Calculated results with some random noise added

ordered Hf0.5Zr0.5O2 [Pc, No. 7], carbon–vacancy complex (C_O–V_O), an ordered alloy | approximate HSE06 | association energy for Fermi level at the conduction band minimum (positive means attraction) 0.05 eV
4H-SiC, chlorine–gallium complex (Cl_C–Ga_Si) | approximate HSE06 | E(2−/−) - E_VBM 3.06 eV
beta-Ga2O3 [C2/m, No. 12], hafnium–oxygen complex (Hf_Ga–O_i) | approximate HSE06 | E(−/+) - E_VBM 2.39 eV
diamond cubic Si, antimony–selenium complex (Sb_Si–Se_Si) | approximate HSE06 | association energy for neutral defects (positive means attraction) 0.56 eV
wurtzite AlN, carbon–lithium complex (C_N–Li_Al) | approximate HSE06 (remark: C_N–Li_Al(+4) can rearrange into a lower defect; C_N–Li_Al(+4) may not be converged; C_N–Li_Al(+3) can rearrange into a lower defect; C_N–Li_Al can rearrange into a lower defect) | E_CBM - E(3+/4+) 5.03 eV
monoclinic ZrO2, aluminum–germanium complex (Al_Zr–Ge_Zr) | approximate HSE06 | association energy for (Al_Zr-Ge_Zr)⁻ formed from Al_Zr⁻ + Ge_Zr⁰ (positive means attraction) 0.52 eV
cubic BAs, silicon–silicon complex (Si_As–Si_B) | approximate HSE06 | association energy for Fermi level at the conduction band minimum (positive means attraction) 0.79 eV
alpha-SnO [P4/nmm, No. 129], sodium–vacancy complex (Na_Sn–V_O) | approximate HSE06 | association energy for Fermi level at the conduction band minimum (positive means attraction) -0.2 eV
monoclinic HfO2 [P21/c, No. 14], calcium–copper complex (Ca_Hf–Cu_i) | approximate HSE06 | E(3−/−) - E_VBM 5.23 eV
β-Si3N4 [P63/m], C on N's site next to interstitial H | approximate HSE06 | association energy for neutral defects (positive means attraction) 3.85 eV
BN [F-43m, No. 216], beryllium–vacancy complex (Be_B–V_N) | approximate HSE06 (remark: v_N can rearrange into a lower defect) | association energy for Fermi level at the valence band maximum (positive means attraction) 2.21 eV
rhombohedral LaAlO3 [R-3c, No. 167], Sn_i migration, net charge +4 | approximate r2SCAN (remark: In r2SCAN a form with the displaced host atom further from the guest, or the host further rearranged, lies up to 0.5 eV below the lowest compact form) | three-dimensional migration energy 2.88 eV